an ML model of the study of a defect (r2SCAN, against HSE06's band edges) gives interstitial H in ordered CuAlTe0.5S1.5 [C2] (remark: further charges may be stable) a defect formation energy at mid-gap under the most favorable growth conditions of 1.65 eV.
ML-r2SCAN+rVV10 with HSE06 band edges predicts that the Ga self-interstitial in ordered Al1.5Ga1.5Si2As2.5P0.5 [Pmn2_1] (at the allowed chemical potentials that minimize its formation energy) (remark: further charges may be stable) has a defect formation enthalpy with the Fermi energy at midgap of 2.70 eV.
ML-r2SCAN with HSE06 band edges gives Sm incorporated on the K sublattice in K3VO3S [P2_1/m] (at the allowed chemical potentials that minimize its formation energy) (remark: further charges may be stable) a defect formation enthalpy with the Fermi energy at midgap of 0.55 eV.
ML-r2SCAN+rVV10 with HSE06 band edges predicts that a Ge-site vacancy in Li2MgGeSe3S [Cm] (at the allowed chemical potentials that minimize its formation energy) (remark: further charges may be stable) has a defect formation enthalpy with the Fermi energy at midgap of 2.76 eV.